Surrogate-model predictions

{"compound": "trigonal CaZn2P2(10-11)/trigonal CaZn2As2(10-11) stack", "method": "ML-predicted r2SCAN+rVV10", "work of separation [J/m^2]": 1.3}
{"compound": "cubic PrHg(110)/trigonal PtSe2(0001) stack", "method": "ML-predicted r2SCAN+rVV10", "work of separation [J/m^2]": 1.5}
{"compound": "trigonal Ge2As2Te5(0001)/InSe(0001) [P6_3/mmc] stack", "method": "ML-predicted r2SCAN+rVV10", "work of separation [J/m^2]": 0.3}
{"compound": "cubic RuAl(110)/tetragonal RuO2(110) stack", "method": "ML-predicted r2SCAN+rVV10", "work of separation [J/m^2]": 3.1}
{"compound": "Fddd TiSi2(001) on Fm-3m Co(100)", "method": "ML-predicted r2SCAN+rVV10", "work of separation [J/m^2]": 4.9}
{"compound": "orthorhombic TiSi(001)/cubic PbTe(110) stack", "method": "ML-predicted r2SCAN+rVV10", "remark": "this method failed a lab check: work of separation", "work of separation [J/m^2]": 1.2}
{"compound": "I4/mcm Co2B(110) on P4/mmm FePt(101)", "method": "ML-predicted r2SCAN+rVV10", "work of separation [J/m^2]": 3.7}
{"compound": "orthorhombic FeAl3Si2(100)/tetragonal AgAlSe2(101) stack", "method": "ML-predicted r2SCAN+rVV10", "remark": "this method failed a lab check: work of separation", "work of separation [J/m^2]": 1.1}